a-NiAuBP (atomic ratio Ni:Au:B:P = 46:27:15:12); ML-r2SCAN (remark: a learned potential made the glass; the modulus is about 15% above a fully relaxed glass's); Young's modulus 87 GPa
monoclinic Lu₆BaGe₇O₂₄ (P2₁/m, #11); ML-r2SCAN; static dielectric constant 10.1
In0.0625Al0.9375As0.625Sb0.375/InAs on InP(001); ML-HSE06+SOC (remark: this method failed a lab check); electron barrier from the first layer into the second -1.06 eV
KNi3Ge2 (P63/mmc); ML-r2SCAN; formation energy -0.20 eV per atom
melt-quenched amorphous SiC:H (30 at.% Si, 46 at.% C and 24 at.% H, mass density 2.502 g cm⁻³); ML-r2SCAN (remark: a learned potential made the glass); static dielectric constant 8.8
melt-quenched amorphous In–Mg–Al–O (18.3 at.% In, 18.3 at.% Mg, 7 at.% Al and 56.3 at.% O); ML-r²SCAN+rVV10 (remark: a learned potential made the glass); density 4.95 g/cm³
rhombohedral PtZnZr₃C₄ (R3m, #160); ML-r²SCAN+rVV10; formation energy -0.58 eV per atom
monoclinic CrEr₂S₄ (P2₁/m, #11); ML-HSE06; electronic permittivity 7.44
trigonal Cr₂CaBaO₈ (P3̄m1, #164); ML-r2SCAN; hole mass 2.80 m_e
cubic GaNiZrLi (F4̄3m, #216); ML-HSE06; electronic permittivity 19.5
tetragonal BeZn₂SrO₄ (I4̄2m, #121), (102) slab, from the bulk band edges; ML-r2SCAN; ionization energy 5.17 eV
single-layer arsenene/Nb(110); ML-r²SCAN+rVV10 with HSE06 band edges (remark: this method failed a lab check); electron barrier 0.86 eV
interface of KSb₀.₂₅Ta₀.₇₅O₃ with SrTiO₃, strained to KTa₀.₅Sb₀.₅O₃ (001); an ML model of a dielectric-dependent hybrid+SOC (remark: this method failed a lab check); hole barrier from the first layer into the second -0.63 eV
tetragonal Al₂Cd₅Te₈ (I4̄m2, #119); ML-DD-r²SCANH with spin-orbit coupling; predicted band gap 2.00 eV
amorphous Al65Si25Y10 oxide; ML-HSE06 (remark: a learned potential made the glass); predicted gap with tail states 5.49 eV
orthorhombic InYCa₂Te₄ (Cmmm, #65); ML-r2SCAN; predicted band gap 0.52 eV
Y20P16SeO3 (R-3m); ML-r²SCAN+D4; bulk modulus 94 GPa
InBi(001)/Sb₂Te₃(0001); ML-r²SCAN+rVV10 with HSE06 band edges (remark: this method failed a lab check); electron barrier -0.11 eV
tetragonal sodium niobate (I4̄2d, #122), Dy-on-Na substitution; an ML model of the study of a defect (r²SCAN, against HSE06's band edges, with one trapped carrier's self-interaction removed) (remark: further charges may be stable); defect's formation energy in mid-gap, under the growth that favours it -2.47 eV
tetragonal EuLa₂S₄ (I4̄2d, #122); ML-r²SCAN+rVV10, averaged at 300 K; mean hole mass 19.2 mₑ
orthorhombic Ba₃H₅Br (Cmcm, #63), (111) slab, from the bulk band edges; ML-r²SCAN+rVV10; ionization energy 4.09 eV
monoclinic PdSr₆Se₅ (C2/m, #12); ML-HSE06; electronic permittivity 5.41
monoclinic Al₁₅Si₈SbSe₈ (C2, #5); ML-r2SCAN; predicted band gap 1.25 eV
single-layer WSSe (Se side down)/Ir(100); ML-r²SCAN+rVV10; unrelaxed work of separation 1.41 J/m²